Surrogate-model predictions

ML-HSE06 run on HfO2, interstitial S atom carrying total charge 0, monoclinic finished: kinetic barrier to long-range diffusion = 1.78 eV
surrogate HSE06 run on SiC [P63mc], vanadium migration by the vacancy mechanism, 4H, on Si's site, paired with a vacancy of Si, charge -2 finished: migration barrier = 3.7 eV
surrogate r2SCAN run on bcc Nb, interstitially diffusing N finished: rate-limiting migration barrier = 1.29 eV
ML-predicted r2SCAN run on anatase TiO2, interstitial Co atoms [+1] finished: hopping barrier for long-range diffusion = 0.85 eV
surrogate r2SCAN run on Al [Fm-3m], N migration by the vacancy mechanism, fcc, on Al's site, paired with a vacancy of Al finished: activation energy for migration = 1.43 eV
ML-HSE06 run on GaSb [F-43m], C(i) carrying total charge +2, zinc-blende finished: migration barrier = 0.84 eV
estimated HSE06 run on silicon, mobile interstitial Sb with charge -1 finished: activation energy for migration = 0.91 eV
ML-estimated r2SCAN run on ZrO2, Ni in interstitial configuration in the +3 charge state, monoclinic finished: migration enthalpy = 3.34 eV
ML-estimated r2SCAN run on Ga2O3, W(i) with charge +1, β-phase finished: migration barrier = 0.95 eV
surrogate r2SCAN run on Co [P63/mmc], vacancy-mediated Br_Co (V_Co partner), hcp finished: diffusion barrier = 0.88 eV
estimated r2SCAN run on α-Al2O3, Sr_Al with a neighbouring V_Al [-4] finished: migration energy = 2.68 eV
ML-HSE06 run on wurtzite ZnO, interstitial Cr atom in charge state +2 finished: kinetic barrier to long-range diffusion = 0.91 eV
ML-estimated r2SCAN run on MgO [Fm-3m], Sr_Mg with a neighbouring V_Mg [-2], rock-salt finished: migration energy = 2.53 eV
surrogate r2SCAN run on SrTiO3, interstitial W atom, q = +2, tetragonal finished: energy barrier for diffusion (excluding formation) = 1.95 eV
ML-predicted r2SCAN run on Ge [Fd-3m], silicon migration by the vacancy mechanism, diamond-cubic, on Ge's site, paired with a vacancy of Ge, charge -1 finished: hopping barrier for long-range diffusion = 1.11 eV
estimated r2SCAN run on Sc2O3, interstitial Mo atoms carrying total charge +4, bixbyite finished: diffusion barrier = 2.11 eV